formula & space group & functional & remark & result \\
\hline
In$_2$SbSe$_5$ & P-3m1 & ML-r²SCAN+rVV10 & - & K$_0$ 33.1 GPa \\
amorphous HfMgO$_x$N$_y$ (Hf:Mg = 69:31, O:N = 51:49) & - & ML-r²SCAN+rVV10 & a learned potential made the glass & E 153 GPa \\